| compound | symmetry | theory | Young's modulus [GPa] |
|---|---|---|---|
| CaAlZn7CuP8Se2 | P21 | ML-r²SCAN+rVV10 | 106 |